# Neural-network predictions for materials that may not exist (not simulated directly)

ML-HSE06 run on orthorhombic C11H10Cl2N4OZn (space group Fdd2), (011) surface plane, from the bulk band edges finished: EA = 2.78 eV
ML-HSE06 run on trigonal BaCa2PtO5 (space group P-3m1), (0001) surface plane, from the bulk band edges finished: EA = 0.66 eV
ML-r²SCAN run on rhombohedral In4B6O15 (space group R3), (11-20) surface plane, from the bulk band edges finished: EA = 3.87 eV
ML-r2SCAN+rVV10 run on CdYAsTe (space group R3m), (11-20) surface, from the bulk band edges finished: EA = 3.70 eV